Machine-learning estimates, not calculations

## YSF (0001) (P63/mmc)/InSe (0001) (P63/mmc)
ML-r2SCAN+rVV10 results
ideal work of separation (W_sep): 0.3 J/m²

## WSi2 (101) (molybdenum disilicide type) covered by In (101)
ML-r2SCAN+rVV10 results
remark: this method has passed no lab check, and failed one on pairs that react
separation work: 1.71 J/m²

## ZrB2 (10-11) (P6/mmm)/BaPd (010) (Cmcm)
ML-r2SCAN+rVV10 results
ideal work of separation (W_sep): 1.61 J/m²

## YNi2 (111) (Fd-3m)/MoSi2 (101) (I4/mmm)
ML-r2SCAN+rVV10 results
ideal work of separation (W_sep): 3.73 J/m²

## P2/c InNbO4(110) on F-43m ZnTe(110)
ML-r2SCAN+rVV10 results
ideal work of separation (W_sep): 0.54 J/m²

## V (110) (Im-3m)/Be (0001) (P63/mmc)
ML-r2SCAN+rVV10 results
ideal work of separation (W_sep): 4.37 J/m²

## Pm-3m FeNi3(111) on Pm-3m TbZn(100)
ML-r2SCAN+rVV10 results
ideal work of separation (W_sep): 3.77 J/m²

## GeTe (11-20) (R3m)/RbLaS2 (10-14) (R-3m)
ML-r2SCAN+rVV10 results
ideal work of separation (W_sep): 0.46 J/m²

## TiW (111) (Fd-3m) [bcc (111)]/CaHCl (001) (P4/nmm)
ML-r2SCAN+rVV10 results
remark: this method failed a lab check: work of separation
ideal work of separation (W_sep): 0.64 J/m²

## YPt2 (111) (Fd-3m)/YMg (110) (Pm-3m)
ML-r2SCAN+rVV10 results
ideal work of separation (W_sep): 3.35 J/m²

## Bi2Ir2O7 (111) (Fd-3m)/InTe (111) (Fm-3m)
ML-r2SCAN+rVV10 results
ideal work of separation (W_sep): 1.51 J/m²

## Co2MnSn (111) (Fm-3m)/Ni3Si (110) (Pm-3m)
ML-r2SCAN+rVV10 results
ideal work of separation (W_sep): 4.82 J/m²

## NdZn (100) (Pm-3m)/NbO (100) (Pm-3m)
ML-r2SCAN+rVV10 results
ideal work of separation (W_sep): 2.92 J/m²

## TiGe2 (111) (Fddd)/MgCN2 (01-12) (R-3m)
ML-r2SCAN+rVV10 results
remark: this method failed a lab check: work of separation
ideal work of separation (W_sep): 0.34 J/m²

## Mg (0001) (P63/mmc)/YSi (010) (Cmcm)
ML-r2SCAN+rVV10 results
ideal work of separation (W_sep): 1.32 J/m²

## Pt3Te4 (0001) (R-3m)/BeTe (110) (F-43m)
ML-r2SCAN+rVV10 results
remark: this method failed a lab check: work of separation
ideal work of separation (W_sep): 0.24 J/m²